Neural-network predictions for materials that may not exist (not calculations)

Q: What does ML-r²SCAN give for the (101) surface of MgTiIrIn (space group P4mm)?
A: The specific surface energy is 1.42 J/m2.

Task: estimate the ML-r²SCAN result for a (110) slab of Fe2SiS (space group #33).
Answer: specific surface energy 0.95 J/m2